Estimates from a network trained on simulations for materials that may not exist (not calculations)

## triclinic Rb4CuHg2BrF13 (P-1)
ML-DFT (r2SCAN) results
ΔE to next VB (same spin): 0.439 eV